Estimated by a model fitted to DFT

{"compound": "cubic SrMg(100) covered by NaTl-type LiGa(110)", "method": "ML-predicted r²SCAN+rVV10", "interfacial work of separation [J/m^2]": 1.32}
{"compound": "delafossite PtCoO2(01-12) covered by rhombohedral Y2C(0001)", "method": "ML-predicted r²SCAN+rVV10", "interfacial work of separation [J/m^2]": 3.99}